formula & space group & theory & wavenumber of the most intense infrared band [1/cm] \\
\hline
SnZrSr2O6 & Fm-3m & ML-r²SCAN & 506 \\
TmNbO4 & P-4 & ML-r²SCAN & 624 \\
VTi2Mn2LiO8 & P43212 & ML-r2SCAN+U and HSE06 & 385 \\
Ag2CdGeSe4 & Pna21 & ML-r²SCAN & 263 \\
CaSrSb4O8 & Cc & ML-r2SCAN+rVV10 and r2SCAN & 441 \\
Sm2ZnMnO6 & P21/c & ML-r2SCAN+U and HSE06 & 410 \\
PbP2O4 & Cc & ML-r2SCAN+rVV10 and r2SCAN & 1010 \\
SnS2O6 & Pa-3 & ML-r²SCAN & 947 \\
Bi3MoO9B & P63 & ML-r²SCAN & 1301 \\
K4HgAs2 & R-3m & ML-r2SCAN+rVV10 and r2SCAN & 208 \\
Sr15Ge5Se2O3 & Imma & ML-r2SCAN+rVV10 and r2SCAN & 271 \\
Au2S & Pn-3m & ML-r²SCAN & 328 \\
HfK2Se3 & P21/m & ML-r2SCAN+rVV10 and r2SCAN & 137 \\
Rb2HfF6 & P4/ncc & ML-r²SCAN & 480 \\
InPd2Nb2Sb & I-42d & ML-r²SCAN & 211 \\
NbAlO4 & I41/amd & ML-r²SCAN & 617 \\